Task: estimate the ML-r2SCAN+U result for Li<sub>18</sub>Ca<sub>3</sub>Ti<sub>15</sub>Fe<sub>4</sub>O<sub>40</sub> [P4/mbm].
Answer: volume 9.7 Å³ per atom

Task: estimate the ML-r2SCAN+rVV10 result for the (01-15) CuSn<sub>2</sub>TeS<sub>3</sub> surface [R-3m].
Answer: tensile surface stress averaged over directions 0.4 N/m

Task: estimate the ML-r²SCAN result for Mn<sub>3</sub>Al<sub>2</sub>SiSnPd<sub>10</sub> [P-1].
Answer: transverse sound speed 2.2 km/s

Task: estimate the ML-r²SCAN result for the Y-Zn-Cu compound Y<sub>4</sub>ZnCu<sub>3</sub> [Pmm2].
Answer: interband ε2 (3 eV) 6.4